# ML estimates for materials that may not exist

Cu3VS4 in P-43m, F atom occupying a S lattice site by ML-HSE (remark: further charges may be stable) → ε(0/-1) − Ev 1.51 eV
Fm-3m SrO(100) on Pmn21 Ag3PS4(100) by ML-r2SCAN+rVV10 with HSE06 band edges → valence band lineup (film measured from the substrate) -0.41 eV
TlPrTe2 in R-3m, at 300 K by ML-r2SCAN+rVV10 → κL (isotopically pure) 1.23 W m-1 K-1
Si/Si interface, pseudomorphic on Si(001) by ML-HSE06 + spin-orbit coupling (remark: this method failed a lab check) → valence band lineup (first layer measured from the second layer) 0.00 eV
YIF2 in Cmcm by ML-HSE → estimated Eg 3.94 eV
NaSrMn3VBr11 in P-1 by ML-r2SCAN+U+rVV10 → estimated Eg 2.54 eV
TiN (001)/rock salt-structured VN (110) stack by ML-r2SCAN+rVV10 (remark: this method failed a lab check) → W_sep 2.51 J/m²
La4YIn5 in P4/mmm by ML-r²SCAN → bare plasma frequency ωpl 3.01 eV
ThMo2Ge2C in P4/mbm by ML-r²SCAN (remark: without LO-TO splitting) → highest optical phonon frequency at Γ 631 1/cm
Sr6Mn5GaCuO17 in R-3m by ML-r2SCAN+U and HSE06 → optical permittivity ε_opt 5.42
WTiTa in F222 by ML-r²SCAN → bare plasma frequency ωpl 4.50 eV
(10-11) Ga2SiO3 surface in P-31m by ML-r²SCAN → work function 4.55 eV
CaY2S4 in Pnma, La atom occupying a Ca lattice site, in the growth that favours it most by ML-r2SCAN with HSE06 band edges (remark: further charges may be stable) → ΔHf (EF = E_VBM + Eg/2) -1.20 eV
V3S in Pm-3n, neutral vanadium vacancy defect, V-rich by ML-r²SCAN → defect formation energy 1.80 eV
YbRu2P2 in I4/mmm by ML-r²SCAN → heat of formation -1.08 eV atom⁻¹
Ge/In0.375Ga0.625As0.5625P0.4375 interface, pseudomorphic on Si0.5Ge0.5(001) by ML-HSE06 + spin-orbit coupling (remark: this method failed a lab check) → valence band lineup (first layer measured from the second layer) 0.65 eV
FrNpTe2 in P63/mmc by ML-HSE → optical permittivity ε_opt 6.13
(1 0 1) CdSb2S4 surface in C2/m by ML-r²SCAN → surface formation energy 0.19 J/m²
Ba2Sr3As4 in P21/c, C atom occupying an As lattice site, in the growth that favours it most by ML-r2SCAN+rVV10 with HSE06 band edges (remark: further charges may be stable) → ΔHf (EF = E_VBM + Eg/2) 3.43 eV
(10-17) Ag4ScIn3Se8 surface in R-3m by ML-r²SCAN → work function 5.19 eV
Os (0001)/fluorite-structured PbF2 (110) stack by ML-r2SCAN+rVV10 with HSE06 band edges → ΦBn 2.54 eV
S in Ta at 550 K by ML-r²SCAN → segregation free energy at grain boundaries (ΔF_seg) -2.33 eV
AgInO2 in R-3m, N on O's site by ML-r2SCAN with HSE06 band edges (remark: further charges may be stable) → ε(0/-1) − Ev 0.90 eV
glassy Si24.6Al17.1O25.7N32.7 by ML-r2SCAN+rVV10 (remark: a learned potential made the glass) → elastic modulus (E) 189 GPa
HfO2 in I41/amd, neutral Hf vacancy, Hf-rich by ML-r²SCAN → defect formation energy 16.49 eV
Ta2AgS4 bilayer by ML-r2SCAN+rVV10 (remark: this method failed a lab check) → work of separation W_sep 0.404 J/m²
glassy germanium-tellurium-selenium (29 at.% Ge, 49 at.% Te and 22 at.% Se) by ML-r2SCAN+rVV10 (remark: a learned potential made the glass) → dens. 5.04 g cm⁻³
La3Au3As4 in I-43d, Au vacancy defect by ML-HSE (remark: further charges may be stable) → ε(0/-1) − Ev 0.00 eV
EuSc2Mg9 in R-3m by ML-r²SCAN → heat of formation -0.04 eV atom⁻¹
(1 1 -2) Ag4TaN4 surface in C2/m by ML-r²SCAN → surface formation energy 0.55 J/m²
AgCdAlSe3 in P1 by ML-r2SCANh → optical permittivity ε_opt 5.81
Nb3As in Pm-3n by ML-DFT-LDA → heat of formation -0.46 eV atom⁻¹